monoclinic Cu2WO5 (C2/m, No. 12) / ML-r2SCAN and HSE06 / optical dielectric constant 3.73
triclinic Hf2In2FeAuO10 (P1, No. 1) / ML-r2SCAN meta-GGA (remark: without LO-TO splitting) / maximum zone-center phonon frequency (no LO-TO splitting) 725 cm⁻¹
Zr0.46Si0.42Ti0.12O2 glass / ML-r2SCAN+rVV10 (remark: a learned potential made the glass) / mass density ρm 3.86 g/cc
(010)-oriented triclinic Mn2Fe7Pt3 surface (P-1, No. 2) / ML-RPBE / *NH2 adsorption energy ΔE from RPBE -0.35 eV
InAsP (37.5% P)/In0.3125Al0.6875As0.75Sb0.25 heterostructure (substrate: InP(001)) / ML-HSE06 with spin–orbit coupling (remark: this method failed a lab check) / conduction band discontinuity ΔEc (positive if higher in In0.3125Al0.6875As0.75Sb0.25) 0.84 eV
NiZr2O5 (P21/c) / ML-r2SCAN+U / formation energy per atom -3.13 eV atom⁻¹
cubic ordered Hf0.5Zr0.5Cu (Fm-3m, No. 225) / ML-r2SCAN meta-GGA / estimated electronic band gap 0.00 eV
amorphous SiO2 covered by Ni3Ir / ML-r2SCAN meta-GGA (remark: a learned potential made the glass) / unrelaxed work of separation 0.81 J/m2
orthorhombic BaGeO3(001) covered by fcc Th(111) / ML-r2SCAN+rVV10 (remark: this method failed a lab check) / work of separation 1.00 J/m2
interface between ErPt2 and Ge(110) / ML-r2SCAN meta-GGA / interfacial energy γ 0.36 J/m2
interface between ScGa2 and SiGe(110) / ML-r2SCAN with HSE06 band edges (remark: this method failed a lab check) / n-type barrier height 0.53 eV
Ag on amorphous SiO2 / ML-r2SCAN meta-GGA (remark: a learned potential made the glass) / unrelaxed work of separation 0.19 J/m2
GaP/Hg0.3125Zn0.6875S0.6875Se0.3125 heterostructure (substrate: GaAs(001)) / ML-HSE06 with spin–orbit coupling (remark: this method failed a lab check) / conduction band discontinuity ΔEc (positive if higher in Hg0.3125Zn0.6875S0.6875Se0.3125) -0.52 eV
Si0.55Al0.24Ca0.21O1.67 glass / ML-r2SCAN with HSE06's shift (remark: a learned potential made the glass; this method failed a lab check) / estimated optical band gap (Tauc) 6.63 eV
orthorhombic La2Ag2Bi3 (Cmcm, No. 63) / ML-r2SCAN meta-GGA / G 26.8 GPa
film of cubic Nb3Pt(110) on brownmillerite Ba2In2O5(100) / ML-r2SCAN+rVV10 with HSE06 band edges (remark: this method failed a lab check) / n-type barrier height -0.03 eV
(001)-oriented tetragonal SiRhCuSb surface (P4/nmm, No. 129) / ML-DFT (PBEsol) / surface energy 0.41 J/m2
trigonal TiS2(0001) covered by body-centered tetragonal In(110) / ML-r2SCAN+rVV10 (remark: this method failed a lab check) / work of separation 0.73 J/m2
tetragonal Rb4LiTiBeF11 (I4/mmm, No. 139) / ML-r2SCAN+rVV10, without spin-orbit coupling, averaged at 300 K, over all directions / direction-averaged hole mass 10.0 m0
As5Sb37Se58 glass / ML-r2SCAN+rVV10 (remark: a learned potential made the glass) / elastic modulus (E) 19.0 GPa
LaScZn (I4/mmm), (103) surface / ML-r2SCAN meta-GGA / work function φ 3.19 eV
Ti0.91La0.09O1.955 glass / ML-r2SCAN meta-GGA (remark: a learned potential made the glass) / static k value 32.0
hexagonal BiSc4N2S (P-6m2, No. 187) / ML-HSE06 hybrid DFT / estimated electronic band gap 0.00 eV
monoclinic Sr2Rh2As3 (C2/m, No. 12) / ML-r2SCAN meta-GGA / formation energy per atom -0.90 eV atom⁻¹